# A fitted model's guesses for known or invented materials

FO$_{2}$PbSc in P4mm; ML-r2SCAN; predicted volume deformation potential of the minimum direct band gap 0.47 eV